Estimated by a model fitted to DFT

Formula	Method	Remark	Work of separation [J/m²]
I-42d CuGaSe2(103) on Pnnm OsP2(010)	estimated r2SCAN+rVV10	-	1.32
monoclinic Y₂Si₂O₇(110) with a tetragonal Ta₂Se(001) overlayer	estimated r2SCAN+rVV10	this method failed a lab check: work of separation	0.43
cubic CdF₂(110) with an orthorhombic Sc₂Se₃(001) overlayer	estimated r2SCAN+rVV10	-	1.38
cubic BaMoO₃(111) with a body-centered tetragonal In(101) overlayer	estimated r2SCAN+rVV10	-	1.98
Fm-3m ScAs(100) on I41md TaP(101)	estimated r2SCAN+rVV10	-	1.39
Os(0001) coating on VB(101) (CrB structure)	estimated r2SCAN+rVV10	this method has passed no lab check, and failed one on pairs that react	4.72
α-Ga(100) with a fcc Au(111) overlayer	estimated r2SCAN+rVV10	-	1.92
cubic ZnAl₂O₄(110) with an α-Pa(110) overlayer	estimated r2SCAN+rVV10	this method failed a lab check: work of separation	2.64
scheelite-type CaZnF₄(101) with a bcc W(110) overlayer	estimated r2SCAN+rVV10	this method failed a lab check: work of separation	1.43
Ru(0001) coating on N-terminated Ti₃AlN(111) (antiperovskite structure)	estimated r2SCAN+rVV10	this method has passed no lab check, and failed one on pairs that react	4.51
tetragonal CoPt(100) with a cubic PtSn₂(111) overlayer	estimated r2SCAN+rVV10	-	2.5
cubic Ge(111) with an orthorhombic ZrPtGe(001) overlayer	estimated r2SCAN+rVV10	this method failed a lab check: work of separation	2.48